Surrogate-model predictions for possibly hypothetical materials.

## CaSn(SO4)3 (space group No. 161)
ML-r²SCAN results
mh: 11.6 m0

## C5H9N3O (space group No. 14)
ML-r²SCAN+rVV10 results
mh: 6.6 m0

## K2V2O3·Zn2O (space group No. 57)
ML-r²SCAN results
mh: 2.40 m0

## Al3TlS4 (space group No. 11)
ML-HSE06 with spin-orbit coupling where it matters, averaged at 300 K, over all directions results
average effective mass of holes with the HSE06 hybrid functional: 0.79 m0